Na2CaTa2O7 (I4/mmm) / ML-HSE06 / estimated E_gap: 3.65 eV